Estimated by a model fitted to DFT

According to ML-estimated r2SCAN+rVV10, I4/mmm HfH2(101) on I-42d MgGeP2(001) (remark: this method failed a lab check: work of separation) has a separation work of 2.19 J m⁻². According to ML-estimated r2SCAN+rVV10, tetragonal ZrO2(101) with a tetragonal LuVO4(100) overlayer has a separation work of 1.42 J m⁻². At the ML-estimated r2SCAN+rVV10 level, orthorhombic SrBi2Ta2O9(100) with a phase III KNO3(11-20) overlayer shows a separation work of 0.6 J m⁻². According to ML-estimated r2SCAN+rVV10, tetragonal WSi2(110) with a cubic PrB6(111) overlayer has a separation work of 2.41 J m⁻².